Estimated by a model fitted to DFT

compound & symmetry & system & theory & remark & result \\
\hline
4H-SiC & - & Ti–Li defect pair (Ti_Si–Li_i) & ML-DFT-HSE06 & - & binding energy (positive if they attract) (Ti_Si(0) + Li_i(+1) → Ti_Si–Li_i(+1)) 0.48 eV \\
α-CaF2 & - & As–Cu defect pair (As_Ca–Cu_i) & ML-predicted DFT-HSE06 & - & binding energy (positive if they attract) (between neutral defects) 4.25 eV \\
diamond-cubic C & - & migration of the Co interstitial, 3+ charge state & surrogate DFT-r2SCAN & - & migration barrier 1.97 eV \\
monoclinic HfZrO4 & Pc, No. 7 & Be–C defect pair (Be_Hf–C_O), long-range-ordered alloy & ML-estimated DFT-HSE06 & - & binding energy (positive if they attract) (Fermi level at mid-gap) 4.09 eV \\
α-BeO & - & S–Y defect pair (S_O–Y_Be) & estimated DFT-HSE06 & - & binding energy (positive if they attract) (S_O(0) + Y_Be(+1) → S_O–Y_Be(+1)) 0.45 eV \\
wurtzite AlN & P63mc & Ag on Al's site next to interstitial C & ML-DFT-HSE06 & shallow levels aren't counted & transition level above valence band (+2/+1) 1.18 eV \\
diamond-cubic Ge & Fd-3m & Bi on Ge's site next to interstitial O & surrogate DFT-HSE06 & - & binding energy (positive if they attract) (between neutral defects) 0.01 eV \\
m-ZrO2 & - & Ta–Cr defect pair (Ta_Zr–Cr_i) & ML-DFT-HSE06 & shallow levels aren't counted & transition level above valence band (0/-1) 4.79 eV \\